Formula & Space group & Functional & Shear modulus [GPa] \\
\hline
Ni$_7$Rh$_2$ & No. 162 & ML-r²SCAN & 104 \\
CuSc3O5 & Pbam & ML-r2SCAN+U & 53 \\
Pd$_5$SiZr & No. 123 & ML-r²SCAN & 70 \\
TbCo4C & P6/mmm & ML-r²SCAN & 80 \\
monoclinic CuFeLi2O9Rh4 & Cm, No. 8 & ML-r2SCAN+U & 49.1 \\
Sc3AlSe6 & Cmc21 & ML-r2SCAN+rVV10 & 29.7 \\
Ge$_2$N$_8$Ti$_5$ & No. 65 & ML-PBEsol & 154 \\
HgS$_2$Tl$_2$ & No. 139 & ML-r2SCAN+rVV10 & 9.2 \\